Neural-network predictions.

Calculations on the thallium palladium rhodium oxide TlPd2Rh2O8 (P21/c) with ML-r²SCAN+U yield a bulk elastic modulus of 116 GPa.
With ML-r2SCAN meta-GGA, we obtain for BaCa2Ga (Cmcm) a bulk elastic modulus of 20.0 GPa.
Calculations on Cd12Zn3GeS16 (I-43m) with ML-r²SCAN+rVV10 yield a bulk elastic modulus of 63 GPa.
With ML-r2SCAN meta-GGA, we obtain for U2Pt2Mg intermetallic (P4/mbm) a bulk elastic modulus of 104 GPa.
Calculations on GdMg3Ga3Sn6Pd9 (P1) with ML-r2SCAN meta-GGA yield a bulk elastic modulus of 101 GPa.
With ML-r2SCAN meta-GGA, we obtain for Li2SrGd3Pt2O12 (P1) a bulk elastic modulus of 123 GPa.
With ML-r²SCAN+rVV10, we obtain for ZnIn2P2Te (C2/c) a bulk elastic modulus of 60 GPa.
With ML-r2SCAN meta-GGA, we obtain for Zr2Sc3BPd12 (P-6m2) a bulk elastic modulus of 163 GPa.
With ML-r2SCAN meta-GGA, we obtain for ordered Zr0.2Ti0.8Be (P4/mmm) a bulk elastic modulus of 131 GPa.
With ML-r2SCAN meta-GGA, we obtain for EuTa7O19 (P-6c2) a bulk elastic modulus of 194 GPa.
Calculations on the lanthanum americium scandium nitride LaAm8ScN10 (R3) with ML-r2SCAN meta-GGA yield a bulk elastic modulus of 131 GPa.
Calculations on La5MgAl4 intermetallic (P4/mmm) with ML-r2SCAN meta-GGA yield a bulk elastic modulus of 46.0 GPa.
Calculations on CaPt6Ga4 (P63/m) with ML-r2SCAN meta-GGA yield a bulk elastic modulus of 161 GPa.
Calculations on the lead germanide PbGe (P63/mmc) with ML-DFT-LDA yield a bulk elastic modulus of 56 GPa.
With ML-r2SCAN meta-GGA, we obtain for the cesium rubidium scandium sulfide CsRb3Sc20S32 (Pmmm) a bulk elastic modulus of 39.8 GPa.
With ML-r²SCAN+rVV10, we obtain for Al12Sn3As2Se21S2 (Cm) a bulk elastic modulus of 26.3 GPa.